Machine-learning estimates, not calculations

compound & functional & remark & interfacial work of separation [J/m^2] \\
\hline
P63/mmc Os(10-10) on Im-3m Fe(110) & estimated r2SCAN+rVV10 & - & 5.16 \\
Fd-3m LaMg2(100) on Fd-3m TiW(100) [bcc (100)] & estimated r2SCAN+rVV10 & - & 2.49 \\
D019 Ti3Al(0001) grown on tetragonal MoO2(101) & estimated r2SCAN+rVV10 & - & 4.38 \\
Fm-3m InTe(100) on I4/mmm TiH2(101) & estimated r2SCAN+rVV10 & - & 0.92 \\
face-centered cubic Ag(110) grown on monoclinic BiSe2(100) & estimated r2SCAN+rVV10 & this method failed a lab check: work of separation & 1.15 \\
orthorhombic Cu2SnTe3(121) grown on hexagonal LiPd(10-11) & estimated r2SCAN+rVV10 & - & 1.83 \\
face-centered cubic Rh(111) grown on hexagonal LaBr3(10-10) & estimated r2SCAN+rVV10 & this method failed a lab check: work of separation & 0.54 \\
Fm-3m Rh2P(111) on P6222 NbGe2(0001) & estimated r2SCAN+rVV10 & - & 3.06 \\
CuPd(110) on La-ended La2SiO5(010) (X1 oxyorthosilicate structure) & estimated r2SCAN+rVV10 & this method failed a lab check: a work of adhesion's change between two substrates & 1.19 \\
ε-Ni3N(0001) grown on rhombohedral CrGeTe3(0001) & estimated r2SCAN+rVV10 & this method failed a lab check: work of separation & 1.67 \\
Fm-3m Co2MnGa(110) on P42/mnm ZnF2(100) & estimated r2SCAN+rVV10 & this method failed a lab check: work of separation & 0.86 \\
Cmcm BaCu4S3(011) on R-3m KLuS2(10-14) & estimated r2SCAN+rVV10 & - & 0.85 \\
D8m W5Si3(101) grown on orthorhombic ZnSiN2(010) & estimated r2SCAN+rVV10 & this method failed a lab check: work of separation & 2.92 \\
tetragonal CoSn2(101) grown on D0a Cu3Al(001) & estimated r2SCAN+rVV10 & - & 2.05 \\
hexagonal Ta5N6(0001) grown on cubic Ge(111) & estimated r2SCAN+rVV10 & this method failed a lab check: work of separation & 2.44 \\
cubic Nb3Sn(100) grown on bcc Cr(110) & estimated r2SCAN+rVV10 & - & 3.42 \\